crystal  symmetry  functional  refractive index at long wavelengths
Tl₅Te₂I  C2, No. 5  ML-r²SCAN+rVV10 shifted to the HSE06 gap  3.7